Values estimated by a neural network for materials that may not exist (not simulated directly).

Pd$_8$Al$_{21}$ in I4$_1$/a was studied in ML-DFT (r2SCAN), where its interconnect figure of merit ρλ equals 27 ×10⁻¹⁶ Ω m².

CrAu$_6$In in P4/mmm was studied in ML-DFT (r2SCAN), where its interconnect figure of merit ρλ equals 14 ×10⁻¹⁶ Ω m².